Estimated by a model fitted to DFT

When the Sc_W–P_W complex in 2H-WSe2 is calculated with ML-estimated HSE06, the pairing energy (EF at midgap, positive = bound) is 0.18 eV.
When interstitial Fe next to interstitial N in diamond cubic Si [Fd-3m] is calculated with ML-estimated HSE06, the pairing energy (Fe_i^0 + N_i^0 → (Fe_i-N_i)^0, positive = bound) is 1.46 eV.
When the Cl_i–B_C complex in cubic diamond (C) is calculated with surrogate HSE06, the pairing energy (EF at the VBM, positive = bound) is 2.04 eV.
When the Si_Hf–Li_Hf complex in monoclinic HfO2 is calculated with surrogate HSE06, the pairing energy (Li_Hf^+1 + Si_Hf^0 → (Li_Hf-Si_Hf)^+1, positive = bound) is 1.28 eV.
When the Lu_Ga–Fe_Ga complex in GaN is calculated with ML-estimated HSE06, the pairing energy (Fe_Ga^0 + Lu_Ga^0 → (Fe_Ga-Lu_Ga)^0, positive = bound) is 0.06 eV.
When the Ca_Ga–B_Ga complex in β-Ga2O3 [C2/m] is calculated with ML-predicted HSE06, the pairing energy (B_Ga^+1 + Ca_Ga^0 → (B_Ga-Ca_Ga)^+1, positive = bound) is 0.98 eV.
When the Sc_Zn–N_O complex in InGaZnO4 [P2/m] (an ordered alloy) is calculated with estimated HSE06, the pairing energy (neutral pair from neutral constituents, positive = bound) is 1.42 eV.
We ran ML-HSE06 on the Co_i–Si_Zn complex in ZnO and found that its pairing energy (EF at the CBM, positive = bound) is -0.86 eV.
When the Li_i–Sc_Be complex in wurtzite BeO [P6_3mc] is calculated with ML-predicted HSE06, the pairing energy (neutral pair from neutral constituents, positive = bound) is 3.2 eV.
We ran ML-predicted HSE06 on Ge on Ga's site next to Sn on Ga's site in zinc-blende GaP [F-43m] and found that its pairing energy (neutral pair from neutral constituents, positive = bound) is -0.32 eV.
We ran estimated HSE06 on the Nb_Mo–As_S complex in 2H-MoS2 [P6_3/mmc] and found that its pairing energy (As_S^-1 + Nb_Mo^-1 → (As_S-Nb_Mo)^-2, positive = bound) is -0.69 eV.
When the O_i–Be_Al complex in α-Al2O3 is calculated with ML-estimated HSE06, the pairing energy (Be_Al^-1 + O_i^-2 → (Be_Al-O_i)^-3, positive = bound) is -0.44 eV.